These calculated values have been blurred a little, so none is exact.

As for a C-for-P substitution next to a Mg-for-In substitution in zinc blende indium(III) phosphide (F$\bar{4}$3m, #216) (remark: the host may rearrange around C_P–Mg_In(+2)), the metastable transition level below conduction band (+2/+1) with approximate DFT-HSE06 comes out at about 0.63 eV.
For N on Se's site next to N on Se's site in zinc-blende ZnSe (F-43m), approximate DFT-HSE06 gives the binding energy (positive if they attract) (between neutral defects) as -0.37 eV.
Entry for C on Ga's site next to C on Ga's site in wurtzite GaN (P63mc): approximate DFT-HSE06 binding energy (positive if they attract) (between neutral defects) = about 2.2 eV.
Q: What is the approximate DFT-HSE06 transition level above valence band (0/-1) for Si on the C site next to a vanadium-for-Si substitution in 4H-silicon carbide? A: about 2.3 eV.
In the approximate DFT-r2SCAN description of B migration by the interstitial mechanism in BeO (P63mc, wurtzite, charge -1), the migration barrier (within the (0 0 1) plane) is about 0.88 eV.
Estimated segregation energy per defect for the Ir Σ7(123) GB with Cl substituted at its most crowded site (approximate r2SCAN (VASP, on a learned potential's structure, coarse mesh)): about -1.8 eV.
[approximate r2SCAN+rVV10 with HSE06 band edges] The conduction offset (film less substrate) for WO$_{3}$(001) on a NiSi$_{3}$P$_{4}$(100) substrate is -1.36 eV.
Approximate r2SCAN (VASP, relaxed, spin orbit: False) puts the segregation energy from the bulk for the In_Si defect coordinated to 1 Mo and 2 Si at site 4 in plane 2 of Si/a-Mo$_{0.33}$Si$_{0.67}$ junction sample 1 at -1.48 eV.
For a Ca-for-Zr substitution next to a Sc-for-Zr substitution in baddeleyite (zirconium dioxide) (remark: the host may rearrange around Ca_Zr–Sc_Zr(0); the host may rearrange around Ca_Zr(0)), the binding energy (positive if they attract) (between neutral defects) expected from approximate DFT-HSE06 is about 0.57 eV.
Our approximate r2SCAN+rVV10 with HSE06 band edges estimate of the conduction offset (film less substrate) for KInTe$_{2}$(211) on a ScN(100) substrate is about 0.55 eV.
The approximate r2SCAN+rVV10 number for the unrelaxed work of separation of monolayer h-BN in contact with Cu(110) is 0.40 J/m².
Based on approximate DFT-HSE06, the binding energy (positive if they attract) (between neutral defects) for a La-for-Hf substitution next to a N-for-O substitution in HfSiO$_{4}$ (hafnium orthosilicate) (I4$_{1}$/amd, #141) is estimated at 1.24 eV.
Approximate HSE06 (Ansatz, unrelaxed, k points: 2, spin orbit: False) | a-Ti$_{0.50}$Si$_{0.50}$/Si contact sample 23 with interstitial Sb in the film (site 1, neighbors: 4 Ti, 5 Si) | segregation energy from the bulk | -0.2 eV
